ML estimates:

| crystal | space group | functional | remark | top optical phonon [cm⁻¹] |
|---|---|---|---|---|
| tetragonal dysprosium orthoarsenate | I4₁/a | ML-PBE0 | without LO-TO splitting | 847 |
| Rh2F | P1 | ML-r²SCAN+rVV10 | without LO-TO splitting | 392 |
| tetragonal BeFeTe₂ (beryllium iron telluride) | P4̄m2 | ML-r²SCAN+rVV10 | without LO-TO splitting | 440 |
| orthorhombic Ba₃In₃K₂P₅Sr₂ | Pnma | ML-r2SCAN | without LO-TO splitting | 289 |
| CaDy2Te4 | P2/m | ML-r²SCANh | without LO-TO splitting | 189 |
| CaLaMgTaO6 | Pc | ML-r2SCAN | without LO-TO splitting | 777 |
| tetragonal Al₈Ge₈Ir₇O₄₈Pu | I4̄2m | ML-r²SCAN+U | without LO-TO splitting | 844 |
| Tl2InGaTeS3 | P4/nbm | ML-r²SCAN+rVV10 | without LO-TO splitting | 343 |
| Te2H5Cl3O | Pca21 | ML-r²SCAN+rVV10 | without LO-TO splitting | 3714 |
| monoclinic Ca₃Au₂O₄ (calcium gold oxide) | C2/m | ML-r2SCAN | without LO-TO splitting | 624 |
| trigonal BaLa₂Nb₂O₁₂Sr₃ | P3₁ | ML-r2SCAN | without LO-TO splitting | 777 |
| CoInCrF6 | C2 | ML-r²SCAN+U | without LO-TO splitting | 495 |
| triclinic Cu₃Gd₂LaO₃Se₃ | P1̄ | ML-r2SCAN | without LO-TO splitting | 506 |
| tetragonal Mg₇Cd₃O₁₀ (magnesium cadmium oxide) | P4/mmm | ML-r2SCAN | without LO-TO splitting | 634 |
| tetragonal CaZrCo₂Sb₂ (calcium zirconium cobalt antimonide) | I4̄2d | ML-r2SCAN | without LO-TO splitting | 247 |
| triclinic MgFeF₆ (magnesium iron fluoride) | P1̄ | ML-r²SCAN+U | without LO-TO splitting | 639 |
| monoclinic O₁₀SiWZnZr₂ | C2 | ML-r2SCAN | without LO-TO splitting | 965 |
| MoP4O12 | P-1 | ML-r²SCAN+U | without LO-TO splitting | 1349 |
| ErB3O6 | P-1 | ML-HSE06 | without LO-TO splitting | 1534 |
| BeGa2Se4 | R-3m | ML-r²SCAN+rVV10 | without LO-TO splitting | 541 |
| orthorhombic AlB₂GaMgMnO₈ | Pnma | ML-r²SCAN+rVV10 | without LO-TO splitting | 1241 |
| cubic HfRuIrAl intermetallic | F4̄3m | ML-r2SCAN | without LO-TO splitting | 269 |
| orthorhombic Rb₂CaBr₄ (rubidium calcium bromide) | Pnma | ML-r²SCAN+rVV10 | without LO-TO splitting | 232 |
| monoclinic AuMo₂O₁₁P₂Sn | C2/m | ML-r²SCAN+rVV10 | without LO-TO splitting | 1120 |